Formula & Method & Remark & Density [g/cc] \\
\hline
58.8SiO2–20.3ZrO2–7B2O3–13.9CaO glass (mol%) & ML-r²SCAN+rVV10 & a learned potential made the glass & 2.92 \\
Ag41As11Si8Se40 glass & ML-r²SCAN+rVV10 & a learned potential made the glass & 6.35 \\
amorphous Zr88W12 oxide & ML-r²SCAN+rVV10 & a learned potential made the glass & 5.72 \\
Si0.65Mg0.18Nb0.17O0.855N0.7 glass & ML-r²SCAN+rVV10 & a learned potential made the glass & 3.33 \\
amorphous Ti75Nb25 oxide & ML-r²SCAN+rVV10 & a learned potential made the glass & 4.14 \\
Ga8Te92 glass & ML-r²SCAN+rVV10 & a learned potential made the glass & 5.65 \\
non-crystalline W68Si19P13 & ML-r²SCAN & a learned potential made the glass & 14.86 \\
81.7BaO–13.6ZnO–4.7B2O3 glass (mol%) & ML-r²SCAN+rVV10 & a learned potential made the glass & 5.44 \\
non-crystalline B36Mo22W28Ti14 & ML-r²SCAN & a learned potential made the glass & 11.00 \\
Al0.8B0.2O0.782N0.479 glass & ML-r²SCAN+rVV10 & a learned potential made the glass & 2.92 \\
Ge34Se55Ga11 glass & ML-r²SCAN+rVV10 & a learned potential made the glass & 4.64 \\
P44Ge13Te8S35 glass & ML-r²SCAN+rVV10 & a learned potential made the glass & 3.06 \\
Ge27Sn8Se65 glass & ML-r²SCAN+rVV10 & a learned potential made the glass & 4.40 \\
La37In12S51 glass & ML-r²SCAN+rVV10 & a learned potential made the glass & 5.50 \\
amorphous Zr22Ti59Se19 & ML-r²SCAN+rVV10 & a learned potential made the glass & 5.40 \\
amorphous W54Nb46 oxide & ML-r²SCAN+rVV10 & a learned potential made the glass & 4.63 \\
amorphous Cu59Si41 & ML-r²SCAN & a learned potential made the glass & 6.15 \\
amorphous Al65N23Ca12 oxide & ML-r²SCAN+rVV10 & a learned potential made the glass & 3.27 \\
50Al2O3–22.4Nb2O5–27.6MgO glass (mol%) & ML-r²SCAN+rVV10 & a learned potential made the glass & 3.76 \\
non-crystalline Zr42Fe30Na28 & ML-r²SCAN & a learned potential made the glass & 4.67 \\
43.9Al2O3–38.8SrO–17.3SiO2 glass (mol%) & ML-r²SCAN+rVV10 & a learned potential made the glass & 3.34 \\
amorphous Mg55Zr45 oxide & ML-r²SCAN+rVV10 & a learned potential made the glass & 4.39 \\
amorphous Si62Zr21Al10La7 oxide & ML-r²SCAN+rVV10 & a learned potential made the glass & 3.25 \\
73Ta2O5–20Y2O3–7Al2O3 glass (mol%) & ML-r²SCAN+rVV10 & a learned potential made the glass & 7.11 \\